# Neural-network predictions for materials that may not exist

Tl(0001) on Sc2Si2O7(110) (thortveitite structure) was studied in ML-r2SCAN+rVV10 with HSE06 band edges, where its barrier height ΦBn equals 1.53 eV.

Ni(111)/rock salt-structured MgO(001) was studied in ML-r2SCAN+rVV10 with HSE06 band edges, where its barrier height ΦBn equals 3.54 eV.

Within ML-r2SCAN+rVV10 with HSE06 band edges, Ir(001)/scheelite-structured CaMoO4(001) is found to have a barrier height ΦBn of 1.10 eV.

Os(0001)/fluorite-structured BaF2(111) was studied in ML-r2SCAN+rVV10 with HSE06 band edges, where its barrier height ΦBn equals 3.66 eV.

Within ML-r2SCAN+rVV10 with HSE06 band edges, Cu(111)/matlockite-structured LaOCl(001) is found to have a barrier height ΦBn of 1.83 eV.

Al3Sc(111) on TiO2(101) (rutile structure) was studied in ML-r2SCAN+rVV10 with HSE06 band edges, where its barrier height ΦBn equals 0.33 eV.

Within ML-r2SCAN+rVV10 with HSE06 band edges, AgMg(110)/zinc blende-structured BP(110) is found to have a barrier height ΦBn of 1.31 eV.

Within ML-r2SCAN+rVV10 with HSE06 band edges, CuAu(101)/rock salt-structured LiCl(001) is found to have a barrier height ΦBn of 4.33 eV.

Ag(111)/SiO2(001) (α-cristobalite type) was studied in ML-r2SCAN+rVV10 with HSE06 band edges, where its barrier height ΦBn equals 3.51 eV.

Tl(0001) on YAlO3(010) (orthorhombic perovskite structure) was studied in ML-r2SCAN+rVV10 with HSE06 band edges, where its barrier height ΦBn equals 3.67 eV.

AgMg(110) on Al2O3(100) (β-gallia structure) was studied in ML-r2SCAN+rVV10 with HSE06 band edges, where its barrier height ΦBn equals 1.91 eV.

Cd(0001) on BeO(11−20) (wurtzite structure) was studied in ML-r2SCAN+rVV10 with HSE06 band edges, where its barrier height ΦBn equals 4.54 eV.

Within ML-r2SCAN+rVV10 with HSE06 band edges, Pb(111) on C(001) (diamond structure) is found to have a barrier height ΦBn of 4.38 eV.

Within ML-r2SCAN+rVV10 with HSE06 band edges, Sb(0001) on Hf-ended SrHfO3(010) (orthorhombic perovskite structure) is found to have a barrier height ΦBn of 3.36 eV.

Within ML-r2SCAN+rVV10 with HSE06 band edges, Pd(001)/fluorite-structured ThO2(110) is found to have a barrier height ΦBn of 3.66 eV.

Within ML-r2SCAN+rVV10 with HSE06 band edges, Fe(110)/orthorhombic perovskite-structured SrSnO3(001) is found to have a barrier height ΦBn of -0.03 eV.

Ta(110)/orthorhombic perovskite-structured SrHfO3(001) was studied in ML-r2SCAN+rVV10 with HSE06 band edges, where its barrier height ΦBn equals 1.29 eV.

Within ML-r2SCAN+rVV10 with HSE06 band edges, Co(0001)/rock salt-structured CaO(001) is found to have a barrier height ΦBn of 2.63 eV.

Rh(001)/scheelite-structured HfGeO4(112) was studied in ML-r2SCAN+rVV10 with HSE06 band edges, where its barrier height ΦBn equals 3.02 eV.

Within ML-r2SCAN+rVV10 with HSE06 band edges, Ba(110)/Hf-terminated orthorhombic perovskite-structured SrHfO3(101) is found to have a barrier height ΦBn of 0.76 eV.

Cu(111) on ZnTiO3(10−14) (ilmenite structure) was studied in ML-r2SCAN+rVV10 with HSE06 band edges, where its barrier height ΦBn equals 1.41 eV.

Within ML-r2SCAN+rVV10 with HSE06 band edges, Au(001)/bixbyite-structured Sc2O3(110) is found to have a barrier height ΦBn of 3.09 eV.

Within ML-r2SCAN+rVV10 with HSE06 band edges, Pt(001)/berlinite-structured AlPO4(10−12) is found to have a barrier height ΦBn of 3.66 eV.

CuAu(101)/orthorhombic perovskite-structured LaGaO3(120) was studied in ML-r2SCAN+rVV10 with HSE06 band edges, where its barrier height ΦBn equals 2.69 eV.

Within ML-r2SCAN+rVV10 with HSE06 band edges, W(110)/valentinite-structured Sb2O3(100) is found to have a barrier height ΦBn of 1.22 eV.

Cu(111)/In2O3(11−20) (corundum type) was studied in ML-r2SCAN+rVV10 with HSE06 band edges, where its barrier height ΦBn equals -0.39 eV.

Ni(111)/antifluorite-structured Li2O(111) was studied in ML-r2SCAN+rVV10 with HSE06 band edges, where its barrier height ΦBn equals 5.03 eV.

W(110)/rutile-structured SnO2(110) was studied in ML-r2SCAN+rVV10 with HSE06 band edges, where its barrier height ΦBn equals -0.35 eV.

Fe(110)/β-NaFeO2-structured MgSiN2(100) was studied in ML-r2SCAN+rVV10 with HSE06 band edges, where its barrier height ΦBn equals 2.91 eV.

Within ML-r2SCAN+rVV10 with HSE06 band edges, Zn(0001) on LaOCl(001) (matlockite structure) is found to have a barrier height ΦBn of 1.71 eV.

Within ML-r2SCAN+rVV10 with HSE06 band edges, Co(0001)/rutile-structured MgF2(100) is found to have a barrier height ΦBn of 3.00 eV.